These calculated values have been blurred a little, so none is exact.

If approximate r2SCAN+rVV10 with HSE06 band edges is used for Mo0.25W0.75Se2 on MoSeS, the resulting conduction-band offset (Mo0.25W0.75Se2 minus MoSeS) is about 0.8 eV.
Approximate r2SCAN+rVV10 with HSE06 band edges predicts the conduction-band offset (BiClTe minus SnS2) for BiClTe on SnS2 to be 1.2 eV.
The entry for monolayer boron nitride stacked on monolayer gallium(II) sulfide records the approximate r2SCAN+rVV10 with HSE06 band edges conduction-band offset (BN minus GaS) as about 2.5 eV.
For monolayer MoTeSe stacked on monolayer MoSSe, we find the approximate r2SCAN+rVV10 with HSE06 band edges conduction-band offset (MoTeSe minus MoSSe) to be -0.1 eV.
For reference, the approximate r2SCAN+rVV10 with HSE06 band edges conduction-band offset (phosphorene minus MgAl2S4) for monolayer phosphorene stacked on monolayer magnesium thioaluminate is about -1.4 eV.
Within approximate r2SCAN+rVV10 with HSE06 band edges, the conduction-band offset (Mo0.25W0.75Se2 minus HfNCl) for monolayer Mo0.25W0.75Se2 stacked on monolayer hafnium nitride chloride comes to about 0.7 eV.
The table lists the approximate r2SCAN+rVV10 with HSE06 band edges conduction-band offset (PtSSe minus HfS2) for monolayer PtSSe stacked on monolayer hafnium disulfide as 1.6 eV.
Q: What is the approximate r2SCAN+rVV10 with HSE06 band edges conduction-band offset (ZrSe2 minus BiITe) for ZrSe2 on BiITe? A: -0.1 eV.
In the approximate r2SCAN+rVV10 with HSE06 band edges description of CdBr2 on MoTeS, the conduction-band offset (CdBr2 minus MoTeS) is about 1.52 eV.
The short answer is that the approximate r2SCAN+rVV10 with HSE06 band edges conduction-band offset (CF minus SnS) for monolayer carbon monofluoride stacked on monolayer tin monosulfide is about -0.6 eV.
According to approximate r2SCAN+rVV10 with HSE06 band edges, the conduction-band offset (Mo0.75W0.25Se2 minus MoSTe) for monolayer Mo0.75W0.25Se2 stacked on monolayer MoSTe equals -0.11 eV.
Entry for monolayer WSSe stacked on monolayer PtSSe: approximate r2SCAN+rVV10 with HSE06 band edges conduction-band offset (WSSe minus PtSSe) = 0.8 eV.
Q: What is the approximate r2SCAN+rVV10 with HSE06 band edges conduction-band offset (In2Se3-oct minus Cu2WS4) for In2Se3-oct on Cu2WS4? A: -1.3 eV.
